Estimated by a model fitted to DFT

Within ML-predicted r2SCAN+rVV10, cubic CaO(100)/hexagonal BaNiO3(11-20) is found to have an ideal work of separation (W_sep) of 0.8 J/m².
Within ML-predicted r2SCAN+rVV10, orthorhombic FeAl6(001)/cubic Bi2Ru2O7(111) is found to have an ideal work of separation (W_sep) of 3.3 J/m².
orthorhombic Nb3B4(001)/hexagonal Tm(0001) was studied in ML-predicted r2SCAN+rVV10, where its ideal work of separation (W_sep) equals 3.6 J/m².
tetragonal InBi(001)/cubic Rb2PtCl6(110) was studied in ML-predicted r2SCAN+rVV10 (remark: this method failed a lab check: work of separation), where its ideal work of separation (W_sep) equals 0.3 J/m².
Within ML-predicted r2SCAN+rVV10, P21/m MoTe2(001) on P42/mnm TiO2(100) (remark: this method failed a lab check: work of separation) is found to have an ideal work of separation (W_sep) of 0.2 J/m².
cubic MgCu2(111)/trigonal MgO2H2(0001) was studied in ML-predicted r2SCAN+rVV10 (remark: this method failed a lab check: work of separation), where its ideal work of separation (W_sep) equals 0.9 J/m².
hexagonal Mo2GaC(0001)/cubic Ge(110) was studied in ML-predicted r2SCAN+rVV10 (remark: this method failed a lab check: work of separation), where its ideal work of separation (W_sep) equals 3.7 J/m².
Within ML-predicted r2SCAN+rVV10, Fm-3m Cs2SnCl6(111) on P-3m1 ZrSe2(0001) is found to have an ideal work of separation (W_sep) of 0.2 J/m².
cubic PrMg2(110)/cubic YNi2(110) was studied in ML-predicted r2SCAN+rVV10, where its ideal work of separation (W_sep) equals 2.9 J/m².
trigonal Ta2C(0001)/cubic NdMg2(111) was studied in ML-predicted r2SCAN+rVV10, where its ideal work of separation (W_sep) equals 3.1 J/m².
cubic Ti2C(110)/cubic CoCr2O4(110) was studied in ML-predicted r2SCAN+rVV10 (remark: this method failed a lab check: work of separation), where its ideal work of separation (W_sep) equals 5 J/m².
hexagonal RhTe(10-10)/tetragonal BaTiO3(100) was studied in ML-predicted r2SCAN+rVV10 (remark: this method failed a lab check: work of separation), where its ideal work of separation (W_sep) equals 0.5 J/m².
Within ML-predicted r2SCAN+rVV10, cubic C(110)/triclinic Nb2Se9(001) is found to have an ideal work of separation (W_sep) of 1 J/m².
tetragonal Ba2HfS4(001)/cubic Cu3VSe4(100) was studied in ML-predicted r2SCAN+rVV10, where its ideal work of separation (W_sep) equals 0.8 J/m².
P4/mmm CuAu(101) on P42/mnm ZnF2(110) was studied in ML-predicted r2SCAN+rVV10 (remark: this method failed a lab check: work of separation), where its ideal work of separation (W_sep) equals 0.6 J/m².
Within ML-predicted r2SCAN+rVV10, cubic Rh(110)/hexagonal KSnAs(10-10) (remark: this method failed a lab check: work of separation) is found to have an ideal work of separation (W_sep) of 2.4 J/m².
Within ML-predicted r2SCAN+rVV10, hexagonal PdTe(10-10)/tetragonal CdGeAs2(110) (remark: this method failed a lab check: work of separation) is found to have an ideal work of separation (W_sep) of 1 J/m².
cubic TiC(100)/orthorhombic Ti9Se2(010) was studied in ML-predicted r2SCAN+rVV10, where its ideal work of separation (W_sep) equals 2.5 J/m².
tetragonal Pd4S(100)/tetragonal SrO2(001) was studied in ML-predicted r2SCAN+rVV10 (remark: this method failed a lab check: work of separation), where its ideal work of separation (W_sep) equals 0.9 J/m².
hexagonal Ni3N(10-11)/cubic Ca(110) was studied in ML-predicted r2SCAN+rVV10, where its ideal work of separation (W_sep) equals 2.9 J/m².
W(110) [Im-3m]/trigonal CaMg2As2(10-11) was studied in ML-predicted r2SCAN+rVV10 (remark: this method failed a lab check: work of separation), where its ideal work of separation (W_sep) equals 1.7 J/m².
Within ML-predicted r2SCAN+rVV10, cubic YMg(100)/tetragonal TiGa3(112) is found to have an ideal work of separation (W_sep) of 2.6 J/m².
monoclinic Ta2Te3(20-1)/tetragonal ZrS(001) was studied in ML-predicted r2SCAN+rVV10, where its ideal work of separation (W_sep) equals 0.4 J/m².
Within ML-predicted r2SCAN+rVV10, cubic LuIr2(100)/rhombohedral MgTiO3(01-12) (remark: this method failed a lab check: work of separation) is found to have an ideal work of separation (W_sep) of 2.4 J/m².